Estimates for ideal, clean interfaces

tetragonal PdHg(101)/rhombohedral RbTmO₂(101̄4) interface; ML-estimated r²SCAN+rVV10 (remark: this method failed a lab check: work of separation); work per unit area to separate the interface into two free surfaces: 0.66 J/m2
orthorhombic perovskite SrNbO₃(010)/FeSi-type PdGa(100) interface; ML-estimated r²SCAN+rVV10; work per unit area to separate the interface into two free surfaces: 1.94 J/m2
P63/mmc WSe2(0001) on R-3m RbSmO2(10-14); ML-estimated r²SCAN+rVV10; work per unit area to separate the interface into two free surfaces: 0.42 J/m2
β-Co(111)/hexagonal BaAg₅(0001) interface; ML-estimated r²SCAN+rVV10; work per unit area to separate the interface into two free surfaces: 2.39 J/m2
pyrite CoS₂(100)/B2 LiTl(100) interface; ML-estimated r²SCAN+rVV10; work per unit area to separate the interface into two free surfaces: 1.51 J/m2
rhombohedral AlF₃(011̄2)/orthorhombic AlGaN₂(010) [wurtzite (10-10)] interface; ML-estimated r²SCAN+rVV10; work per unit area to separate the interface into two free surfaces: 1.01 J/m2
CrB-type TaB(010)/monoclinic Ni₃Sn₄(100) interface; ML-estimated r²SCAN+rVV10; work per unit area to separate the interface into two free surfaces: 4.5 J/m2
Pm-3m YAg(111) on Fm-3m Ag(111); ML-estimated r²SCAN+rVV10; work per unit area to separate the interface into two free surfaces: 2.18 J/m2
body-centered cubic Li(110)/orthorhombic perovskite KNbO₃(010) interface; ML-estimated r²SCAN+rVV10 (remark: this method failed a lab check: work of separation); work per unit area to separate the interface into two free surfaces: 1.62 J/m2
cubic Ge(111)/hexagonal WSe₂(0001) interface; ML-estimated r²SCAN+rVV10; work per unit area to separate the interface into two free surfaces: 0.41 J/m2
rhombohedral HgIn(011̄2)/orthorhombic PtO₂(110) interface; ML-estimated r²SCAN+rVV10 (remark: this method failed a lab check: work of separation); work per unit area to separate the interface into two free surfaces: 2.48 J/m2
L12 TmIn₃(110)/cubic PtSn₂(110) interface; ML-estimated r²SCAN+rVV10; work per unit area to separate the interface into two free surfaces: 1.87 J/m2